# Predictions of a model fitted to DFT for materials that may not exist

Formula; Symmetry; Case; Method; Result
Pb4SeS3; R-3m; (10-11) surface; an ML model of the study of adsorption in HSE06+D4 (starting from r2SCAN+rVV10's structures); HSE06-D4 Ead of S 0.56 eV
YbB2C; P42/mbc; (2 0 1) surface; an ML model of the study of adsorption in HSE06+D4 (starting from r2SCAN's structures); E_ads of OH (HSE06+D4) -2.19 eV
Ca2Pd3; Cmce; (2 2 1) surface; ML-RPBE; H adsorption energy (RPBE) -0.45 eV
K2UGeO6; P42/m; (2 1 0) surface; an ML model of the study of adsorption in HSE06 (starting from r2SCAN's structures); E_ads of OH (HSE06) 1.36 eV
SmMgSi; P-62m; (10-10) surface; an ML model of the study of adsorption in HSE06 (starting from r2SCAN's structures); Cl adsorption energy (HSE06) -2.96 eV
BiIn2IrO8; Cmmm; (1 3 0) surface; ML-RPBE; H adsorption energy (RPBE) -1.82 eV
TlCu2SbBr8; Fm-3m; (1 0 0) surface; ML-BEEF-vdW, on RPBE's structures; ΔE_CH3* (BEEF-vdW) 1.17 eV
Tm4Ru3Zn; Im-3m; (1 0 0) surface; ML-BEEF-vdW, on RPBE's structures; E_ads(H) from BEEF-vdW -0.73 eV
SrAc2O4; Pnma; (0 0 1) surface; an ML model of the study of adsorption in HSE06+D4 (starting from r2SCAN's structures); E_ads of H2O (HSE06+D4) -0.85 eV
Sc2MgRh2; P4/mbm; (2 0 1) surface; ML-RPBE; N adsorption energy (RPBE) -0.82 eV
As2Se2S; Pnma; (100) surface; an ML model of the study of adsorption in HSE06 (starting from r2SCAN's structures); E_ads of CO (HSE06) 0.02 eV
PdPt2In12Au21; P-3m1; (0001) surface; an ML model of the study of adsorption in HSE06+D4 (starting from r2SCAN's structures); HSE06-D4 Ead of O 2.57 eV